Estimated by a model fitted to DFT

| formula | symmetry | case | functional | remark | result |
|---|---|---|---|---|---|
| Si2N2O | Cmc21 | Cl on O's site next to Y on Si's site | ML-predicted HSE | shallow levels aren't counted | transition level above valence band (0/-2) 5.29 eV |
| wurtzite GaN | P63mc | Cl on N's site next to Sn on Ga's site | surrogate HSE | shallow levels aren't counted | transition level above valence band (+3/+1) 2.13 eV |
| bixbyite In2O3 | - | magnesium on the indium site adjacent to a nitrogen interstitial defect | estimated HSE | shallow levels aren't counted | transition level above valence band (+1/0) 1.9 eV |
| monoclinic ZrO2 | - | tin on the zirconium site adjacent to a vacant zirconium site | estimated HSE | shallow levels aren't counted | transition level above valence band (-1/-2) 2 eV |
| α-SnO | P4/nmm | Te on O's site next to Ti on Sn's site | surrogate HSE | shallow levels aren't counted | transition level above valence band (+1/0) 0.11 eV |
| molybdenite (MoS2) | P63/mmc, hexagonal | arsenic on the sulfur site adjacent to hafnium on the molybdenum site | ML-estimated HSE | shallow levels aren't counted | transition level above valence band (-1/-2) 0.92 eV |
| m-HfO2 | - | beryllium on the hafnium site adjacent to tungsten on the hafnium site | estimated HSE | shallow levels aren't counted | transition level above valence band (0/-1) 3.41 eV |
| rock-salt MgO | - | sulfur on the oxygen site adjacent to a vacant oxygen site | estimated HSE | shallow levels aren't counted | transition level above valence band (+1/0) 3.9 eV |
| ceria (CeO2) | - | tungsten on the cerium site adjacent to a vanadium interstitial defect | ML-predicted HSE | shallow levels aren't counted | transition level above valence band (+4/+3) 2.16 eV |
| zinc-blende GaP | F-43m, cubic | sodium on the gallium site adjacent to sulfur on the phosphorus site | estimated HSE | shallow levels aren't counted | transition level above valence band (0/-1) 0.24 eV |
| alpha-quartz GeO2 | P3121 | Al on Ge's site next to Li on Ge's site | ML-HSE | shallow levels aren't counted | transition level above valence band (-1/-2) 2.76 eV |
| 4H-SiC | P63mc, hexagonal | fluorine on the carbon site adjacent to a chromium interstitial defect | ML-HSE | shallow levels aren't counted | transition level above valence band (+3/+2) 0.44 eV |
| α-quartz SiO2 | - | phosphorus on the silicon site adjacent to a potassium interstitial defect | ML-HSE | shallow levels aren't counted | transition level above valence band (+2/0) 4.36 eV |
| diamond cubic Si | Fd-3m | Au on Si's site next to Nb on Si's site | ML-estimated HSE | shallow levels aren't counted | transition level above valence band (0/-1) 0.71 eV |
| wurtzite AlN | - | sulfur on the nitrogen site adjacent to yttrium on the aluminum site | surrogate HSE | shallow levels aren't counted | transition level above valence band (+1/0) 5.04 eV |
| wurtzite BeO | P63mc, hexagonal | fluorine on the oxygen site adjacent to yttrium on the beryllium site | ML-estimated HSE | shallow levels aren't counted | transition level above valence band (-3/-4) 9.52 eV |